Estimates for ideal, clean interfaces

{"formula": "film of Ti8C5(01-15) on KAs(001)", "xc": "ML-r²SCAN+rVV10", "remark": "this method failed a lab check: work of separation", "work of separation [J/m²]": 1}
{"formula": "film of TiO2(100) [P4_2/mnm] on KLaO2(0001)", "xc": "ML-r²SCAN+rVV10", "work of separation [J/m²]": 0.4}
{"formula": "film of NbP(001) on Cs2Se3(110)", "xc": "ML-r²SCAN+rVV10", "remark": "this method failed a lab check: work of separation", "work of separation [J/m²]": 1.8}
{"formula": "film of PtSn(10-11) on Fe3Si(100)", "xc": "ML-r²SCAN+rVV10", "work of separation [J/m²]": 3.8}
{"formula": "film of Pd3Sn(100) on LaRh2(111)", "xc": "ML-r²SCAN+rVV10", "work of separation [J/m²]": 3.2}
{"formula": "film of NiGe(001) on ZrSi(010)", "xc": "ML-r²SCAN+rVV10", "work of separation [J/m²]": 2.3}
{"formula": "Co(0001) on CaWO4(112) (scheelite structure)", "xc": "ML-r²SCAN+rVV10", "remark": "this method failed a lab check: a work of adhesion's change between two substrates", "work of separation [J/m²]": 0.8}
{"formula": "film of body-centered cubic W(100) on Ir(111)", "xc": "ML-r²SCAN+rVV10", "work of separation [J/m²]": 6.2}
{"formula": "SnO2(101)–Ag(111) interface", "xc": "ML-r²SCAN+rVV10", "remark": "this method failed a lab check: a work of adhesion's change between two substrates", "work of separation [J/m²]": 1.3}
{"formula": "film of ZrNi3(10-10) on LaSeF(10-10)", "xc": "ML-r²SCAN+rVV10", "remark": "this method failed a lab check: work of separation", "work of separation [J/m²]": 1}
{"formula": "film of V3Sn(100) on Nb3Ge(110)", "xc": "ML-r²SCAN+rVV10", "work of separation [J/m²]": 4.3}
{"formula": "ZnAl2O4(001)–Ag(001) interface", "xc": "ML-r²SCAN+rVV10", "remark": "this method failed a lab check: a work of adhesion's change between two substrates", "work of separation [J/m²]": 0.8}
{"formula": "film of PrOI(001) on RbCl(100)", "xc": "ML-r²SCAN+rVV10", "work of separation [J/m²]": 0.2}
{"formula": "film of MoSi2(110) on MgB2(10-10)", "xc": "ML-r²SCAN+rVV10", "work of separation [J/m²]": 3.5}
{"formula": "Fm-3m NbN(100) on F-43m TiPtSn(100)", "xc": "ML-r²SCAN+rVV10", "remark": "this method failed a lab check: work of separation", "work of separation [J/m²]": 1.8}
{"formula": "Pmmn RuB2(110) on P63/mmc Ta2GaC(0001)", "xc": "ML-r²SCAN+rVV10", "work of separation [J/m²]": 5.7}
{"formula": "film of MgAu(100) on PtIn2(111)", "xc": "ML-r²SCAN+rVV10", "work of separation [J/m²]": 1.7}
{"formula": "film of Fe2B(211) on β-Co(110)", "xc": "ML-r²SCAN+rVV10", "work of separation [J/m²]": 4.5}
{"formula": "film of Nb2O5(100) on t-ZrO2(100)", "xc": "ML-r²SCAN+rVV10", "work of separation [J/m²]": 1.6}
{"formula": "OsO2(110)–Co(0001) interface", "xc": "ML-r²SCAN+rVV10", "remark": "this method has passed no lab check, and failed one on pairs that react", "work of separation [J/m²]": 2.6}
{"formula": "film of hexagonal La(0001) on NbB(010)", "xc": "ML-r²SCAN+rVV10", "work of separation [J/m²]": 3.1}
{"formula": "film of Th(110) on CrSb(0001)", "xc": "ML-r²SCAN+rVV10", "work of separation [J/m²]": 2.6}
{"formula": "film of LuS(100) on CoGa3(001)", "xc": "ML-r²SCAN+rVV10", "work of separation [J/m²]": 1.9}
{"formula": "Fm-3m Mg2Sn(111) on R-3m TlBiS2(0001)", "xc": "ML-r²SCAN+rVV10", "work of separation [J/m²]": 0.3}
{"formula": "Li(110) on YVO4(100) (zircon structure)", "xc": "ML-r²SCAN+rVV10", "remark": "this method failed a lab check: a work of adhesion's change between two substrates", "work of separation [J/m²]": 1.2}
{"formula": "film of Be(10-11) on Ag3AsS3(11-20)", "xc": "ML-r²SCAN+rVV10", "remark": "this method failed a lab check: work of separation", "work of separation [J/m²]": 1.4}
{"formula": "Fd-3m LaPt2(111) on P42/mnm TaO2(100)", "xc": "ML-r²SCAN+rVV10", "work of separation [J/m²]": 2.5}
{"formula": "film of cubic La(111) on ScGe(111)", "xc": "ML-r²SCAN+rVV10", "work of separation [J/m²]": 2}
{"formula": "film of YB12(110) on SnTe(110)", "xc": "ML-r²SCAN+rVV10", "remark": "this method failed a lab check: work of separation", "work of separation [J/m²]": 1.4}
{"formula": "film of ZrSiSe(001) on Ti2Se(110)", "xc": "ML-r²SCAN+rVV10", "work of separation [J/m²]": 1.8}
{"formula": "P63/mmc Co(10-11) on Pnma Co2Si(001)", "xc": "ML-r²SCAN+rVV10", "work of separation [J/m²]": 4.2}
{"formula": "Pm-3m PrHg(110) on P-4m2 Si3Ge(112) [diamond structure (110)]", "xc": "ML-r²SCAN+rVV10", "remark": "this method failed a lab check: work of separation", "work of separation [J/m²]": 2.4}